# Approximate values from a learned model for possibly hypothetical materials

Task: estimate the ML-r²SCAN+rVV10 result for K$_2$Gd$_2$Sb$_2$Se$_9$ (space group C2/m, No. 12).
Answer: distance to the next valence band 0.132 eV

Q: What does ML-r²SCAN+rVV10 give for Fr3La2BiSe6 (space group C2/m)?
A: The distance to the next valence band is 0.071 eV.

Q: What does ML-DFT (r2SCAN) give for BeCO$_3$ (space group R$\bar{3}$c, No. 167)?
A: The distance to the next valence band is 0.007 eV.

Task: estimate the ML-r²SCAN+rVV10 result for C$_{10}$H$_9$I$_3$N$_2$ (space group P$\bar{1}$, No. 2).
Answer: distance to the next valence band 0.060 eV

Task: estimate the ML-r²SCAN+rVV10 result for Ra2ZnCaSb2O (space group Immm).
Answer: distance to the next valence band 0.007 eV

Q: What does ML-r²SCAN+rVV10 give for C4P2F12 (space group P-1)?
A: The distance to the next valence band is 1.041 eV.

Task: estimate the ML-r²SCAN+rVV10 result for Li$_{12}$VAs$_3$S$_8$O$_8$ (space group P2$_1$/c, No. 14).
Answer: distance to the next valence band 0.009 eV

Task: estimate the ML-DFT (r2SCAN) result for Ti(SeO$_4$)$_2$ (space group R3, No. 146).
Answer: distance to the next valence band 0.001 eV

Q: What does ML-DFT (r2SCAN) give for AgTlF4 (space group I41/a)?
A: The distance to the next valence band is 0.001 eV.

Task: estimate the ML-DFT (r2SCAN) result for SrCdO2 (space group R-3m).
Answer: distance to the next valence band 0.007 eV

Task: estimate the ML-DFT (r2SCAN) result for TlSc5S8 (space group C2/m).
Answer: distance to the next valence band 0.073 eV

Q: What does ML-r²SCAN+rVV10 give for CsPaOSe$_2$ (space group P2$_1$/m, No. 11)?
A: The distance to the next valence band is 0.024 eV.